Machine-learning estimates, not calculations

When Pnma Mg2SiO4(010) on Fm-3m Rb2Se(110) is calculated with ML-predicted r²SCAN+rVV10, the interfacial work of separation is 0.9 J/m2.
We ran ML-predicted r²SCAN+rVV10 on P4/mbm Hf3Ge2(110) on P63/mmc Ho(10-10) and found that its interfacial work of separation is 3.29 J/m2.
When Pm-3n Cr3Si(100) on Fm-3m Th(111) is calculated with ML-predicted r²SCAN+rVV10, the interfacial work of separation is 3.57 J/m2.
When the molybdenum (111)/zirconium digermanide (010) interface is calculated with ML-predicted r²SCAN+rVV10, the interfacial work of separation is 3.91 J/m2.
We ran ML-predicted r²SCAN+rVV10 on C2/c Cu6Sn5(100) on Pm-3m BaZrO3(110) (remark: this method failed a lab check: work of separation) and found that its interfacial work of separation is 0.92 J/m2.
When the Pt2Ge3 (201)/titanium monoselenide (10-10) interface is calculated with ML-predicted r²SCAN+rVV10, the interfacial work of separation is 1.44 J/m2.
When Pnnm Zr2Se(010) on P63/mcm Ti5Si3(0001) is calculated with ML-predicted r²SCAN+rVV10, the interfacial work of separation is 3.13 J/m2.
We ran ML-predicted r²SCAN+rVV10 on the rutile-type silica (110)–osmium (0001) interface (remark: this method failed a lab check: a work of adhesion's change between two substrates) and found that its interfacial work of separation is 1.05 J/m2.